{"formula": "Ca8TaNb7O32", "sg": "P1", "case": "at 300 K", "xc": "ML-r²SCAN+U", "isotope-pure lattice thermal conductivity (LTC) [W m⁻¹ K⁻¹]": 2.23}
{"formula": "OsCuSn2", "sg": "P-3m1", "xc": "ML-DFT-r2SCAN", "formation energy from the elements [eV/atom]": 0.09}
{"formula": "Co2FeAl(110) [Fm-3m]/BeO(10-10) [P63mc] interface", "xc": "ML-r²SCAN+rVV10 with HSE06 band edges", "remark": "this method failed a lab check", "Ec − EF at the interface [eV]": 5.13}
{"formula": "K6Al3VSn2Se4S2", "sg": "C2/c", "xc": "ML-DFT-r2SCAN", "G-modulus [GPa]": 13.1}
{"formula": "Sc5Ti3", "sg": "P63/mcm", "xc": "ML-r²SCAN+rVV10", "G-modulus [GPa]": 39.4}
{"formula": "SrCa4Ir5", "sg": "P4/mmm", "xc": "ML-DFT-r2SCAN", "plasma energy [eV]": 5.83}
{"formula": "Ca2Mn7Zn3Ga9Ni7", "sg": "Cmmm", "xc": "ML-DFT-r2SCAN", "ρ(300 K) [μΩ·cm]": 45.1}
{"formula": "H2Si4C4O", "sg": "R-3m", "xc": "ML-DFT-r2SCAN", "me* [m₀]": 0.70}
{"formula": "Pu3Sn2GeF18", "sg": "C2", "xc": "ML-DFT-r2SCAN", "hole effective mass mh* [m₀]": 36}
{"formula": "Ir(110) contact to monolayer BiOBr", "xc": "ML-r²SCAN+rVV10 with HSE06 band edges", "remark": "this method failed a lab check", "Ec − EF at the interface [eV]": -0.42}
{"formula": "Tb2Co2Pd", "sg": "Cmmm", "case": "(1 3 1)-oriented surface", "xc": "ML-DFT-r2SCAN", "work function φ [eV]": 3.40}
{"formula": "Cs7SrAmCd2F19", "sg": "P-4", "xc": "ML-DFT-r2SCAN", "me* [m₀]": 27.1}
{"formula": "TaC(100) contact to monolayer PdSe2", "xc": "ML-r²SCAN+rVV10", "work of separation without relaxation [J m⁻²]": 1.49}
{"formula": "CrAsSe3", "sg": "Cm", "case": "at 300 K", "xc": "ML-r²SCAN+rVV10", "isotope-pure lattice thermal conductivity (LTC) [W m⁻¹ K⁻¹]": 4.3}
{"formula": "CaLa2F12", "sg": "P-1", "xc": "ML-r²SCAN and r²SCAN+rVV10", "static relative permittivity": 11.3}
{"formula": "AuCu3/InGaP2(001) interface", "xc": "ML-DFT-r2SCAN", "interface energy [J m⁻²]": 0.78}
{"formula": "P-3m1 La2O3(0001) on Fm-3m SrSe(100)", "xc": "ML-r²SCAN+rVV10 with HSE06 band edges", "valence-band edge of La2O3 above that of SrSe [eV]": -1.52}
{"formula": "Ti(0001) contact to monolayer WSe2", "xc": "ML-r²SCAN+rVV10", "work of separation without relaxation [J m⁻²]": 1.61}
{"formula": "Co17Sb8", "sg": "Fm-3m", "case": "(1 1 1)-oriented surface", "xc": "ML-DFT-r2SCAN", "γ_surf [J m⁻²]": 1.04}
{"formula": "Sc2Fe6P5", "sg": "I4/mmm", "xc": "ML-DFT-r2SCAN", "estimated E_gap [eV]": 0.00}
{"formula": "amorphous Al40As40Mg20 oxynitride with 25% N", "xc": "ML-DFT-r2SCAN", "remark": "a learned potential made the glass", "energy of formation per atom [eV/atom]": -2.17}
{"formula": "monolayer WSSe (Se side down) on Ag(111)", "xc": "ML-r²SCAN+rVV10 with HSE06 band edges", "remark": "this method failed a lab check", "Ec − EF at the interface [eV]": 0.70}
{"formula": "La2Cu3InGa4", "sg": "P-4m2", "xc": "ML-DFT-r2SCAN", "estimated E_gap [eV]": 0.00}
{"formula": "Li2Al6O9F2", "sg": "Cc", "xc": "ML-DFT-r2SCAN", "static relative permittivity": 9.4}
{"formula": "Sc11Pd4Al9", "sg": "Cmmm", "xc": "ML-DFT-r2SCAN", "plasma energy [eV]": 2.65}
{"formula": "La6WO12", "sg": "R-3", "case": "W on La's site", "xc": "ML-r²SCAN with HSE06 band edges", "remark": "further charges may be stable", "(+1/0) thermodynamic transition level above the valence band edge [eV]": 3.74}
{"formula": "BaMg2Te3", "sg": "Immm", "case": "Br dopant on a Te site (Br_Te)", "xc": "ML-DFT-HSE06", "remark": "further charges may be stable", "(+1/0) thermodynamic transition level above the valence band edge [eV]": 1.65}
{"formula": "Tl2SnGeI3Cl3", "sg": "R3", "case": "(2-1-16)-oriented surface", "xc": "ML-r²SCAN+rVV10", "γ_surf [J m⁻²]": 0.20}
{"formula": "amorphous SnO2–TeO2 (59 mol% SnO2, 41 mol% TeO2)", "xc": "ML-r²SCAN+rVV10", "remark": "a learned potential made the glass", "modulus of elasticity in tension [GPa]": 80}
{"formula": "In0.75Ga0.25P/GaAs0.6875Sb0.3125 on InP(001)", "xc": "ML-HSE06+SOC", "remark": "this method failed a lab check", "conduction-band edge of GaAs0.6875Sb0.3125 above that of In0.75Ga0.25P [eV]": -0.05}
{"formula": "CsTlRe2O8", "sg": "P1", "xc": "ML-DFT-r2SCAN", "static relative permittivity": 7.2}
{"formula": "Ti4Co3Pd", "sg": "Pmmm", "xc": "ML-DFT-r2SCAN", "bulk modulus K [GPa]": 161}